According to ML-r2SCAN+U+rVV10, Pb₄Fe₃ScO₄(GaO₃)₄ [P1̄, No. 2] has an estimated energy gap of 2.3 eV.